Surrogate-model predictions

Crystal  Functional  Remark  Work of separation [J/m²]
P63/mmc Pt2Si3(0001)/R3m InSe(0001) junction  ML-r²SCAN+rVV10  this method failed a lab check: work of separation  0.75
I4/mcm Nb5Ge3(101)/Pm-3m ThRh3(111) junction  ML-r²SCAN+rVV10  -  3.94